Machine-learning estimates, not calculations

crystal; space group; case; method; remark; result
monoclinic HfO2; P21/c; nearest-neighbor pair of interstitial nitrogen and interstitial chromium; ML-estimated HSE06; -; binding energy of the complex formed via Cr_i(+1) + N_i(-3) → Cr_i–N_i(-2) 1.5 eV
4H-SiC; -; vacancy of C next to interstitial Ni; surrogate HSE06; shallow levels aren't counted; location of ε(+2/+1) above the valence band edge 1.12 eV
wurtzite GaN; -; complex of substitutional S on the N sublattice and a F_i interstitial; ML-estimated HSE06; -; energy gain upon S_N(+1) + F_i(-1) → S_N–F_i(0) 0.67 eV
theta-Al2O3; -; nearest-neighbour configuration of an interstitial Li atom and a single O vacancy; estimated HSE06; shallow levels aren't counted; E(+1/0) − E_VBM 5.39 eV